Surrogate-model predictions

ML-HSE run on baddeleyite-type hafnia, Na_Hf–O_i finished: complex binding energy (Na_Hf (q = -3) + O_i (q = 0) ⇌ (Na_Hf-O_i) (q = -3), positive means attraction) = 0.77 eV